A fitted model's guesses for possibly hypothetical materials

ML-r²SCAN+SOC gives monoclinic ZrTaSe3N [P2_1, monoclinic] a r2SCAN band gap with spin-orbit coupling of 0.50 eV. ML-r²SCAN+SOC predicts that triclinic C9H9ClFeN5 [P-1, triclinic] has a r2SCAN band gap with spin-orbit coupling of 1.21 eV. ML-r²SCAN+SOC predicts that triclinic Zn3Ga6Cu4P8Pt [P-1, triclinic] has a r2SCAN band gap with spin-orbit coupling of 0.48 eV. ML-r²SCAN+SOC predicts that monoclinic ZnAl4O6F2 [Cc, monoclinic] has a r2SCAN band gap with spin-orbit coupling of 4.92 eV. ML-r²SCAN+SOC gives trigonal hafnium molybdate [P-3m1, trigonal] a r2SCAN band gap with spin-orbit coupling of 3.74 eV. ML-r²SCAN+SOC predicts that CaMg3Se4 [P-3m1] has a r2SCAN band gap with spin-orbit coupling of 2.71 eV. ML-r²SCAN+SOC predicts that monoclinic CuLaO2Cl [P2_1/m, monoclinic] has a r2SCAN band gap with spin-orbit coupling of 1.35 eV. ML-r²SCAN+SOC gives trigonal RbTa(AsO4)2 [P-3m1, trigonal] a r2SCAN band gap with spin-orbit coupling of 3.59 eV.